Approximate values from a learned model.

compound  symmetry  method  remark  result
Ca4TiN4  I4/m  ML-PBEsol  -  bulk modulus 86 GPa
amorphous Sb<sub>0.33</sub>Si<sub>0.29</sub>Ge<sub>0.23</sub>Nb<sub>0.15</sub>  -  ML-r2SCAN+rVV10  a learned potential made the glass  formation energy 0.15 eV/atom
La6MgIn  I4/mmm  ML-r2SCAN  -  plasma frequency 2.49 eV
(0 0 1) VCu<sub>3</sub>Te<sub>2</sub>S<sub>2</sub> surface  No. 35  ML-r2SCAN+rVV10  -  surface energy 0.59 J/m²